Estimates for ideal, clean interfaces

Q: What does estimated r2SCAN+rVV10 give for the O-terminated PtCoO₂(011̄1)–Nb(110) interface (remark: this method has passed no lab check, and failed one on pairs that react)?
A: The work of separation is 4.3 J/m².

Task: estimate the estimated r2SCAN+rVV10 result for F-43m InAs(111)A on Fm-3m PbS(111).
Answer: work of separation 0.6 J/m²

Task: estimate the estimated r2SCAN+rVV10 result for P63/mmc Mg(10-10) on R-3m Bi(0001).
Answer: work of separation 0.7 J/m²

Task: estimate the estimated r2SCAN+rVV10 result for orthorhombic Cr₃C₂(100) deposited on cubic HgF₂(100) (remark: this method failed a lab check: work of separation).
Answer: work of separation 3.7 J/m²